Machine-learning estimates, not calculations

## diamond cubic Si, Zr_{Si}-Pt_{Si} associate
ML-HSE results
binding energy (positive if they attract) (Pt_Si(+1) + Zr_Si(0) → Pt_Si–Zr_Si(+1)): 0.54 eV

## monoclinic HfO2 (space group P2_1/c), Se_{O}-Al_{Hf} associate
ML-predicted HSE results
binding energy (positive if they attract) (Fermi level at the host's own trapped hole's level): 3.05 eV

## hexagonal La2O3 (space group P-3m1), Si_{La}-Re_{La} associate
surrogate HSE results
remark: shallow levels aren't counted
transition level above valence band (+3/+2): 3.21 eV

## wurtzite BeO (space group P6_3mc), W_{Be}-Na_{Be} associate
surrogate HSE results
binding energy (positive if they attract) (between neutral defects): 5.65 eV

## 2H-AlN, Ta_{Al}-Na_{Al} associate
ML-predicted HSE results
binding energy (positive if they attract) (Na_Al(0) + Ta_Al(+2) → Na_Al–Ta_Al(+2)): 0.62 eV

## zinc-blende SeZn, vacancy-assisted diffusion of substitutional hafnium on zinc sites, q=0
surrogate HSE results
migration barrier: 1.67 eV

## zinc-blende InP (space group F-43m), As on In's site next to Sc on In's site
ML-HSE results
binding energy (positive if they attract) (As_In(+2) + Sc_In(0) → As_In–Sc_In(+2)): 0.04 eV

## monoclinic ZrO2 (space group P21/c), O on Zr's site next to interstitial vanadium (V, which isn't a vacancy)
ML-predicted HSE results
remark: shallow levels aren't counted
transition level above valence band (0/-1): 3.16 eV

## α-Ge, Cl_{i}-Ga_{Ge} associate
ML-predicted HSE results
binding energy (positive if they attract) (Ga_Ge(-1) + Cl_i(+1) → Ga_Ge–Cl_i(0)): 0.68 eV

## ordered Hf0.5Zr0.5O2 (space group Pc), Na_{i}-Zn_{Zr} associate, atomically ordered alloy
estimated HSE results
remark: shallow levels aren't counted
transition level above valence band (0/-1): 0.98 eV

## MgO (space group Fm-3m), Ca on Mg's site next to interstitial Co
ML-HSE results
remark: shallow levels aren't counted
transition level above valence band (+3/+2): 0.97 eV

## cubic Y2O3 (space group Ia-3), Hf on Y's site next to Se on O's site
ML-estimated HSE results
binding energy (positive if they attract) (between neutral defects): 0.59 eV

## tetragonal O3SrTi, Mo_{Sr}-Ca_{Ti} associate
estimated HSE results
binding energy (positive if they attract) (Ca_Ti(-2) + Mo_Sr(+2) → Ca_Ti–Mo_Sr(0)): 0.42 eV

## α-GaN, In_{Ga}-Cl_{N} associate
estimated HSE results
binding energy (positive if they attract) (Cl_N(+2) + In_Ga(0) → Cl_N–In_Ga(+2)): -0.05 eV

## quartz (O2Si) (space group P3_221), Li_{Si}-Ge_{Si} associate
ML-estimated HSE results
binding energy (positive if they attract) (Fermi level at mid-gap): 0.25 eV

## cubic diamond (C), C_{i}-Mo_{C} associate
ML-estimated HSE results
remark: shallow levels aren't counted
transition level above valence band (+2/+1): 0.49 eV

## 4H-CSi, Mg_{Si}-B_{C} associate
ML-HSE results
binding energy (positive if they attract) (between neutral defects): 1.4 eV

## ordered zinc-blende In0.5Ga0.5As, ruthenium diffusing interstitially, q=+3
ML-predicted HSE results
migration barrier: 1.18 eV

## β-N4Si3, iodine diffusing interstitially, q=-1
ML-HSE results
migration barrier: 0.13 eV

## zinc-blende Si0.5Ge0.5 (space group F-43m), Sc_{Si}-S_{Ge} associate, atomically ordered alloy
ML-estimated HSE results
binding energy (positive if they attract) (between neutral defects): 2.02 eV

## rock-salt NTi, vacancy-assisted diffusion of substitutional potassium on nitrogen sites
ML-r²SCAN results
migration barrier: 3.37 eV

## β-Ga2O3 (space group C2/m), Be on Ga's site next to interstitial Fe
surrogate HSE results
remark: shallow levels aren't counted
transition level above valence band (+1/0): 2.75 eV

## GaInO4Zn (space group P2/m), Zn_{i}-N_{O} associate, atomically ordered alloy
ML-estimated HSE results
remark: shallow levels aren't counted
transition level above valence band (+2/+1): 0.88 eV

## HfSiO4 (space group I41/amd), Ta migration by the interstitial mechanism, zircon-type, charge +3
surrogate HSE results
migration barrier: 0.66 eV

## 2H-Se2W, Sb_{W}-Mg_{W} associate
surrogate HSE results
binding energy (positive if they attract) (Mg_W(-1) + Sb_W(-1) → Mg_W–Sb_W(-2)): -0.13 eV

## ceria (CeO2) (space group Fm-3m), Si on O's site next to Te on O's site
estimated HSE results
binding energy (positive if they attract) (Si_O(+6) + Te_O(+2) → Si_O–Te_O(+8)): -0.35 eV

## cuprite Cu2O, complex of vanadium in an interstitial position and a carbon-for-copper substitution
ML-HSE results
binding energy (positive if they attract) (C_Cu(0) + vanadium_i(0) → C_Cu–vanadium_i(0)): 2.64 eV

## CaF2 (space group Fm-3m), Na_{i}-Ti_{Ca} associate
ML-HSE results
remark: shallow levels aren't counted
transition level below conduction band (0/-1): 0.24 eV

## cubic In2O3, Zn_{In}-Se_{O} associate
ML-HSE results
binding energy (positive if they attract) (between neutral defects): 1.38 eV

## bcc Nb, vacancy-assisted diffusion of substitutional sulfur on niobium sites
estimated r²SCAN results
migration barrier: 1.1 eV

## anatase TiO2 (space group I41/amd), As on O's site next to Mg on Ti's site
estimated HSE results
binding energy (positive if they attract) (As_O(+1) + Mg_Ti(-2) → As_O–Mg_Ti(-1)): 0.56 eV

## sinoite (N2OSi2), V_{O}-Si_{N} associate
estimated HSE results
binding energy (positive if they attract) (Si_N(0) + v_O(0) → Si_N–v_O(0)): 0.78 eV